Estimates from a network trained on simulations.

* CrB(021) on NaNO3(10-11): ML-r2SCAN+rVV10 (remark: this method failed a lab check) ideal work of separation 2.55 J/m2
* RuAl2(101) on HfO2(011) [Pbca]: ML-r2SCAN+rVV10 (remark: this method failed a lab check) ideal work of separation 1.74 J/m2
* Ta2Se(001) on hexagonal C(0001): ML-r2SCAN+rVV10 (remark: this method failed a lab check) ideal work of separation 0.38 J/m2
* P63mc PbI2(0001) [4H polytype] on P3221 SiO2(01-11), fit 2: ML-r2SCAN+rVV10 (remark: this method failed a lab check) ideal work of separation 0.31 J/m2
* PdGe(011) on K2PdCl4(100): ML-r2SCAN+rVV10 (remark: this method failed a lab check) ideal work of separation 0.27 J/m2
* R-3m Bi(0001) on Pm-3m YAg(100): ML-r2SCAN+rVV10 (remark: this method failed a lab check) ideal work of separation 2.10 J/m2
* Ta3AlC2(0001) on BP(110): ML-r2SCAN+rVV10 (remark: this method failed a lab check) ideal work of separation 4.00 J/m2
* R-3m Ge4As2Te7(0001) on Imm2 Cu2GeTe3(101): ML-r2SCAN+rVV10 (remark: this method failed a lab check) ideal work of separation 0.38 J/m2
* TaSe3(001) on SiC(110) [F-43m]: ML-r2SCAN+rVV10 (remark: this method failed a lab check) ideal work of separation 0.90 J/m2
* trigonal SiO2(10-10) on InTe(111): ML-r2SCAN+rVV10 (remark: this method failed a lab check) ideal work of separation 1.45 J/m2
* BaNb4O6(001) on Sc2S3(001): ML-r2SCAN+rVV10 (remark: this method failed a lab check) ideal work of separation 1.12 J/m2
* Nb5N6(10-12) on Sc4C3(110), lattice match 2: ML-r2SCAN+rVV10 (remark: this method failed a lab check) ideal work of separation 3.03 J/m2
* NbSe2(0001) on rhombohedral Al2O3(01-12): ML-r2SCAN+rVV10 (remark: this method failed a lab check) ideal work of separation 0.45 J/m2
* NiSi3P4(101) on cubic C(111): ML-r2SCAN+rVV10 (remark: this method failed a lab check) ideal work of separation 4.12 J/m2
* WC(10-10) on Bi2O2Se(103): ML-r2SCAN+rVV10 (remark: this method failed a lab check) ideal work of separation 1.28 J/m2
* Im-3m Cs(110) on P6/mmm Li3N(10-10): ML-r2SCAN+rVV10 (remark: this method failed a lab check) ideal work of separation 0.16 J/m2